Estimates, from a fitted model

Table. ML-estimated band gap [eV].
Zr2PdS6 is 1.21
NiC₂O₂N₂ is 3.43
In0.02Hf0.98Se2 is 1.22
Ga₁.₅Cu₀.₅Se₂.₀₁ is 1.66
Cd₀.₉₇Ni₀.₀₃O is 2.45
CuCSNCl0.012I0.028 is 3.85
TiSe4.3O0.7 is 0.93
KEr0.05Lu0.95Se2 is 3.23
In₂K₂GeSe₆ is 2.30
Zn₃Ca₂K₃P₃Se₁₄ is 2.59
MnNiBi₂O₆ is 1.39
Sn0.14Ca0.86Se is 2.57
Pnma PrSc0.75Ga0.25O3 is 5.17
GaN₀.₈O₀.₂ is 3.22
SrBaSF is 2.56
I-4 Cu2.03Cd0.052Zn0.988Ge0.66Si0.31Se4 is 1.52
F-43m Al0.9In0.1P is 2.45
TaGe₂TeH₆Br₄F is 2.03
SiO₁.₄Te₀.₆ is 4.02
ReNa₂H₉ is 5.43
In₇Cs₃Ge₂Te₂Se₆ is 1.25
PtBF₅ is 3.11
FeSn₂P₂O₁₀ is 2.96
InK₂NaBr₆ is 3.40